Approximate values from a learned model for materials that may not exist (not simulated directly):

crystal & theory & remark & material density [g/cm3] \\
\hline
a-Ge$_{32}$S$_{30}$Se$_{15}$Te$_{23}$ & ML-r2SCAN+rVV10 & a learned potential made the glass & 4.05 \\
a-Si$_{0.52}$Ti$_{0.38}$Te$_{0.1}$O$_2$ & ML-r2SCAN+rVV10 & a learned potential made the glass & 3.05 \\
a-Si$_{0.37}$Y$_{0.27}$Te$_{0.19}$Ba$_{0.17}$O$_x$N$_y$ (N/(N+O) = 0.44) & ML-r2SCAN+rVV10 & a learned potential made the glass & 4.67 \\
a-P$_{44}$Se$_{56}$ & ML-r2SCAN+rVV10 & a learned potential made the glass & 3.63 \\
a-Bi$_{0.57}$Al$_{0.28}$B$_{0.15}$O$_{1.5}$ & ML-r2SCAN+rVV10 & a learned potential made the glass & 6.78 \\
a-Al$_{0.56}$Si$_{0.28}$Ca$_{0.16}$O$_{1.56}$ & ML-r2SCAN+rVV10 & a learned potential made the glass & 2.81 \\
a-Si$_{0.42}$Al$_{0.36}$K$_{0.22}$O$_{1.49}$ & ML-r2SCAN+rVV10 & a learned potential made the glass & 2.33 \\
amorphous Ti78Nb12Ga10 oxide & ML-r2SCAN+rVV10 & a learned potential made the glass & 4.13 \\